Machine-learning estimates, not calculations

Compound	Space group	System	Functional	Remark	Result
hafnon (HfSiO4)	-	Nb–Sn complex (Nb(Si)–Sn(Si))	estimated HSE	-	binding energy of the complex (energy released on pairing) for Nb(Si)[1−] + Sn(Si)[0] -> (Nb(Si)–Sn(Si))[1−] 0.3 eV
sinoite (Si2N2O)	-	Cl–S complex (Cl(O)–S(N))	estimated HSE	shallow levels aren't counted	transition level (2−/0) above Ev 5.59 eV
ZrSiO4	I41/amd	Cl on O's site next to interstitial F	estimated HSE	shallow levels aren't counted	transition level (2−/0) above Ev 6.03 eV
hexagonal La2O3	P-3m1, No. 164	As–P complex (As(La)–P(La))	estimated HSE	-	binding energy of the complex (energy released on pairing) for As(La)[2−] + P(La)[2−] -> (As(La)–P(La))[4−] 1.08 eV
AlAs	F-43m, No. 216	Pd(i) migration, zinc-blende, neutral	estimated r²SCAN	-	migration barrier 0.44 eV
cubic GaSb	-	Fe–H complex (Fe(i)–H(i))	estimated HSE	-	binding energy of the complex (energy released on pairing) for neutral pair from neutral constituents 0.84 eV
4H-SiC	P63mc, No. 186	vacancy–Co complex (V(Si)–Co(i))	ML-predicted HSE	-	binding energy of the complex (energy released on pairing) for V(Si)[2−] + Co(i)[0] -> (V(Si)–Co(i))[2−] 4.03 eV
zinc blende InP	-	S–Cr complex (S(P)–Cr(i))	ML-estimated HSE	shallow levels aren't counted	double donor level (1+/2+) below Ec 0.75 eV
wurtzite GaN	-	Ti–Li complex (Ti(Ga)–Li(i))	ML-HSE	-	binding energy of the complex (energy released on pairing) for Ti(Ga)[1+] + Li(i)[1+] -> (Ti(Ga)–Li(i))[2+] -0.38 eV
wurtzite AlN	-	Cl–Mg complex (Cl(N)–Mg(Al))	ML-predicted HSE	-	binding energy of the complex (energy released on pairing) for Cl(N)[0] + Mg(Al)[1−] -> (Cl(N)–Mg(Al))[1−] 0.54 eV
cubic Sc2O3	-	Al–Cl complex (Al(Sc)–Cl(O))	ML-HSE	shallow levels aren't counted	donor level (0/1+) above Ev 5.18 eV
2H-WSe2	-	Sc–vacancy complex (Sc(W)–V(W))	ML-predicted HSE	-	binding energy of the complex (energy released on pairing) for Sc(W)[1−] + V(W)[1−] -> (Sc(W)–V(W))[2−] 0.92 eV
2H-WS2	P63/mmc, No. 194	Sc–vacancy complex (Sc(W)–V(W))	ML-estimated HSE	-	binding energy of the complex (energy released on pairing) for neutral pair from neutral constituents 1.12 eV
HfO2	Pca21, No. 29	Mn(i) migration, polar orthorhombic, +2 charge state	surrogate HSE	-	migration barrier 2.82 eV
BN	F-43m, No. 216	Ba–Ge complex (Ba(B)–Ge(B))	ML-estimated HSE	shallow levels aren't counted	donor level (0/1+) above Ev 1.79 eV
zinc blende GaAs	-	Mg–Cl complex (Mg(Ga)–Cl(i))	surrogate HSE	-	binding energy of the complex (energy released on pairing) for EF at midgap 0.77 eV
Si-I	-	Cr–F complex (Cr(i)–F(i))	surrogate HSE	-	binding energy of the complex (energy released on pairing) for neutral pair from neutral constituents 1.73 eV
α-Al2O3	R-3c	Ge on Al's site next to interstitial Cu	estimated HSE	-	binding energy of the complex (energy released on pairing) for EF at the VBM -1.41 eV
alpha-quartz SiO2	P3221, No. 154	vacancy–K complex (V(O)–K(i))	ML-estimated HSE	shallow levels aren't counted	donor level (0/1+) above Ev 6.05 eV
C	Fd-3m	interstitial N next to interstitial Na	ML-estimated HSE	-	binding energy of the complex (energy released on pairing) for neutral pair from neutral constituents 4.64 eV
monoclinic ZrO2	P21/c, No. 14	S–Ti complex (S(O)–Ti(Zr))	ML-predicted HSE	shallow levels aren't counted	acceptor level (1−/0) below Ec 1.45 eV
zinc-blende SiGe	F-43m	N on Si's site next to interstitial H, an ordered alloy	estimated HSE	-	binding energy of the complex (energy released on pairing) for neutral pair from neutral constituents 2.07 eV
LaAlO3	R-3c, No. 167	Co(i) migration, rhombohedral, +1 charge state	estimated HSE	-	migration barrier 1.9 eV
rutile TiO2	P42/mnm, No. 136	Hf–N complex (Hf(Ti)–N(O))	ML-HSE	-	binding energy of the complex (energy released on pairing) for Hf(Ti)[0] + N(O)[4+] -> (Hf(Ti)–N(O))[4+] -0.12 eV
GaP	F-43m, No. 216	Zr(i) migration, zinc-blende, +4 charge state	ML-predicted r²SCAN	-	migration barrier 2.24 eV
CuAu-I ordered InGaAs2	-	Cl–Cu complex (Cl(i)–Cu(i)), ordered arrangement of the alloy atoms	ML-HSE	shallow levels aren't counted	transition level (0/2+) above Ev 0.12 eV
wurtzite ZnO	P63mc	Re on Zn's site next to Zr on Zn's site	estimated HSE	-	binding energy of the complex (energy released on pairing) for Re(Zn)[1+] + Zr(Zn)[2+] -> (Re(Zn)–Zr(Zn))[3+] -0.76 eV
tetragonal SrTiO3	-	S–Cu complex (S(O)–Cu(i))	surrogate HSE	shallow levels aren't counted	double donor level (1+/2+) above Ev 1.6 eV
bixbyite In2O3	-	Li–Mn complex (Li(In)–Mn(In))	estimated HSE	-	binding energy of the complex (energy released on pairing) for Li(In)[1+] + Mn(In)[1+] -> (Li(In)–Mn(In))[2+] 0.55 eV
InGaZnO4	P2/m, No. 10	Sc–vacancy complex (Sc(Zn)–V(O)), ordered arrangement of the alloy atoms	ML-estimated HSE	-	binding energy of the complex (energy released on pairing) for neutral pair from neutral constituents -0.23 eV
CdTe	F-43m	Si migration by the vacancy mechanism, zinc-blende, on Cd's site, paired with a vacancy of Cd, charge 0	surrogate r²SCAN	-	migration barrier 1.99 eV
rock salt MgO	-	S–H complex (S(O)–H(i))	surrogate HSE	-	binding energy of the complex (energy released on pairing) for neutral pair from neutral constituents 0.17 eV